Machine-learning estimates, not calculations

With ML-estimated HSE06, we obtain for the +2 state of the Bi interstitial in α-Al2O3 a diffusion barrier of 2.31 eV.
With surrogate HSE06, we obtain for interstitial Se carrying total charge +4 in GeO2 (α-quartz) a migration barrier of 1.37 eV.
With estimated HSE06, we obtain for Mo migration by the interstitial mechanism in SiC (F-43m) (3C, charge +3) a rate-limiting migration barrier of 2.94 eV.
Calculations on interstitially diffusing Ga in the +1 charge state in ZrSiO4 (zircon-type) with ML-predicted HSE06 yield a long-range migration barrier of 0.22 eV.
Calculations on migration of interstitial beryllium in Si (Fd-3m) (diamond-cubic, charge 0) with estimated r2SCAN yield an activation energy for migration of 0.54 eV.
With estimated HSE06, we obtain for In-site P with an adjacent In vacancy with charge -1 in In2O3 (Ia-3) (bixbyite) a migration barrier of 2.78 eV.
With ML-estimated r2SCAN, we obtain for the +3 state of Cl(O) diffusing via V(O) in tetragonal ZrO2 a rate-limiting migration barrier of 1.33 eV.
Calculations on interstitial palladium diffusion in BN (F-43m) (zinc-blende, charge 0) with ML-predicted HSE06 yield a diffusion barrier of 0.95 eV.
With surrogate HSE06, we obtain for F atom at an interstitial site in the +1 charge state in Si2N2O (orthorhombic) an activation energy for migration of 1.75 eV.
Calculations on migration of interstitial Ag in HfSiO4 (I41/amd) (zircon-type, charge +2) with ML-estimated r2SCAN yield a diffusion barrier of 0.29 eV.
Calculations on Be_B + V_B complex in the +2 charge state in BAs (zinc-blende) with ML-r2SCAN yield an energy barrier for diffusion (excluding formation) of 3.07 eV.
Calculations on Mn_i(0) in zinc-blende GaP with ML-estimated r2SCAN yield a hopping barrier for long-range diffusion of 0.53 eV.
Calculations on Cl hopping via vacancies in Y3Al5O12 (Ia-3d) (garnet, on O's site, paired with a vacancy of O, charge +1) with surrogate r2SCAN yield an activation energy for migration of 3.53 eV.
Calculations on the Si_O–V_O complex [0] in polar orthorhombic HfO2 with ML-predicted r2SCAN yield a migration barrier of 2.36 eV.
Calculations on the Te_N-V_N pair [+4] in wurtzite AlN with estimated HSE06 yield an activation energy for migration of 3.53 eV.
Calculations on Pd_Si + V_Si complex in fluorite-type CoSi2 with ML-predicted r2SCAN yield a long-range migration barrier of 1.83 eV.
With ML-r2SCAN, we obtain for the -1 state of the interstitial B atom in Sc2O3 (Ia-3) (bixbyite) a diffusion barrier of 1.79 eV.
With ML-estimated r2SCAN, we obtain for W_Ti + V_Ti complex in rock-salt TiC a rate-limiting migration barrier of 5.68 eV.
Calculations on interstitial Fe diffusion in TiO2 (P42/mnm) (rutile, charge +2) with ML-estimated r2SCAN yield a rate-limiting migration barrier of 1.62 eV.
Calculations on substitutional Ni on the Ga sublattice diffusing with a Ga vacancy with charge -2 in GaAs (F-43m) (zinc-blende) with ML-predicted r2SCAN yield an activation energy for migration of 2.06 eV.
Calculations on interstitially diffusing Zn in charge state +2 in AlAs (zinc-blende) with surrogate r2SCAN yield a migration barrier of 0.67 eV.
Calculations on interstitial Cr atoms, q = 0 in β-Si3N4 with ML-estimated r2SCAN yield a rate-limiting migration barrier of 0.36 eV.
Calculations on the Fe_Pt-V_Pt pair in fcc Pt with estimated r2SCAN yield a migration enthalpy of 1.18 eV.
With ML-estimated r2SCAN, we obtain for Sr substituting Mg and migrating via a Mg vacancy with charge -2 in MgO (Fm-3m) (rock-salt) a migration barrier of 2.37 eV.